Estimated by a model fitted to DFT

Q: What does estimated HSE06 give for a complex of zirconium in place of one hafnium atom and a nickel interstitial in polar orthorhombic HfO2 (remark: shallow levels aren't counted)?
A: The transition level above valence band (-1/-2) is 5.36 eV.

Q: What does ML-predicted HSE06 give for vanadium in an interstitial position neighboring tin substituting for carbon in 4H-CSi?
A: The association energy ((Sn<sub>C</sub>-vanadium<sub>i</sub>)<sup>-</sup> formed from Sn<sub>C</sub><sup>0</sup> + vanadium<sub>i</sub><sup>-</sup>, positive if bound) is 0.57 eV.

Q: What does ML-predicted HSE06 give for N at an interstitial site in the first coordination shell of Cd at a site normally held by Al in wurtzite AlN (remark: shallow levels aren't counted)?
A: The transition level above valence band (+1/0) is 1.2 eV.

Task: estimate the surrogate hybrid DFT (HSE06) result for a complex of a Cl substitutional on O and the vanadium interstitial in antiferrodistortive strontium titanate.
Answer: E<sub>b</sub> (energy cost of separating the pair) for neutral pair from neutral constituents -0.04 eV